Estimates, from a fitted model

For each compound: ML-estimated bulk modulus [GPa]; ML-estimated Debye θ [kelvin]; ML-estimated isotropic shear modulus [GPa]
molybdenum platinum sulfide (Mo₃Pt₂S) is 263, 325, 95
Mg₀.₉₉Mn₀.₀₁H₂O₂ is 40.8, 576, 36.9
SnW3S7 is 59, 251, 38.2
cobalt palladium telluride (Co₀.₂Pd₀.₈Te₂) is 64, 213, 26.4
barium nickel titanium oxide (BaNi₃Ti₄O₁₂) is 163, 552, 85
intermetallic Nb₂Sn is 162, 322, 68
B₄Ru is 275, 805, 173
barium iron fluoride (Ba₂FeF₆) is 53, 270, 22.1
cerium yttrium vanadium oxide (CeY₂V₄O₁₅) is 116, 422, 41.9
Cs₀.₂₇Rb₁.₇₃MgC₂O₆ is 46.2, 328, 23.2
Nb3O6Pt is 209, 393, 74
Gd2P2W2I2O13 is 55, 270, 28.5